Predictions of a model fitted to DFT (not calculations).

When dilute-limit Zr incorporation in bcc W is calculated with ML-r²SCAN, the solution energy relative to the elemental solute is 0.12 eV.
When Zn24V15SbSe64 (Cm) is calculated with ML-r²SCAN, the formation enthalpy is -0.71 eV per atom.
We ran ML-r2SCAN+rVV10 with HSE06 band edges on a MoP(10$\bar{1}$1) contact to hexagonal GaN(10$\bar{1}$0) (remark: this method failed a lab check) and found that its n-type Schottky barrier is 1.08 eV.
When CaMg$_5$Ag$_6$ (Immm) is calculated with ML-r²SCAN, the rigidity modulus is 24.2 GPa.
We ran ML-PBEsol on SrIn$_4$HfN$_6$ (Cm) and found that its static dielectric constant κ is 15.7.
When the β-Ga$_{0.5}$Al$_{1.5}$O$_3$/β-In$_{0.5}$Al$_{1.5}$O$_3$ heterojunction grown on β-AlGaO$_3$(010) is calculated with an ML model of a dielectric-dependent hybrid+SOC (remark: this method failed a lab check), the valence band offset of β-Al$_{1.5}$Ga$_{0.5}$O$_3$ with respect to β-Al$_{1.5}$In$_{0.5}$O$_3$ is 0.07 eV.
When the SiO$_2$(001) (α-cristobalite structure)/Re(0001) interface is calculated with ML-r2SCAN+rVV10 (remark: this method failed a lab check), the interfacial work of separation is 2.30 J/m².
When C$_8$H$_5$Cl$_2$NO (P2$_1$/c) (at 300 K) is calculated with ML-r²SCAN, the monoisotopic lattice thermal conductivity is 1.47 W/m-K.
We ran ML-r²SCAN on Rh$_3$PdSb$_2$ (Pmc2$_1$) and found that its plasma frequency is 2.55 eV.
We ran ML-RPBE on a (013)-oriented NbCoB surface (P2$_1$/m) and found that its H adsorption energy (RPBE) is -0.84 eV.
We ran ML-r²SCAN on ScGa on BeTe(110) and found that its interfacial energy σ is -0.34 J/m².
We ran ML-r²SCAN on a neutral O vacancy in InSb2O6 (P-31m) (O-rich) and found that its defect formation energy is 2.70 eV.
When CeCoGa (P$\bar{6}$2m) is calculated with ML-r²SCAN, the rigidity modulus is 38.7 GPa.
When V$_{11}$CrB$_8$ (P4/mmm) is calculated with ML-PBEsol, the estimated bandgap is 0.00 eV.
When glassy Si$_{0.48}$W$_{0.4}$Lu$_{0.12}$O$_{0.8}$N$_{1.02}$ is calculated with ML-r²SCAN (remark: a learned potential made the glass), the low-frequency dielectric constant is 12.2.
We ran ML-r2SCAN+rVV10 on NaLi(NH2)2 (Pnma) and found that its CBM effective mass is 0.49 mₑ.
When Pmn21 Cu3PSe4(010) on P63mc InN(10-10) is calculated with ML-r2SCAN+rVV10 with HSE06 band edges, the valence band offset of Cu$_3$PSe$_4$ with respect to InN is 0.88 eV.
When RbZnInRh2 (P2/m) is calculated with ML-r2SCAN+rVV10, the B$_0$ is 37.7 GPa.
When Np$_5$H$_2$Se$_4$ in bilayer form is calculated with ML-r2SCAN+rVV10 (remark: this method failed a lab check), the work of adhesion is 0.395 J/m².
When Ge0.9375Sn0.0625/Al0.1875Ga0.8125P on Al0.4375Ga0.5625P(001) is calculated with ML-HSE06+SOC (remark: this method failed a lab check), the valence band offset of Ge$_{0.9375}$Sn$_{0.0625}$ with respect to Al$_{0.1875}$Ga$_{0.8125}$P is 1.56 eV.
We ran ML-r2SCAN with HSE06 band edges on TiPdGe on Ge(110) (remark: this method failed a lab check) and found that its n-type Schottky barrier is 0.53 eV.
We ran ML-PBEsol+U on K$_5$MnZrTaO$_5$F$_6$ (P4) and found that its static dielectric constant κ is 30.3.
We ran an ML model of a dielectric-dependent hybrid+SOC on KNbO3/SrZr0.5Hf0.5O3 on LaGa0.25Sc0.75O3(001) (remark: this method failed a lab check) and found that its conduction band offset of SrZr$_{0.5}$Hf$_{0.5}$O$_3$ with respect to KNbO$_3$ is 2.78 eV.
We ran ML-r²SCAN on Np3UZn2Se2 (C2/m) and found that its plasma frequency is 1.72 eV.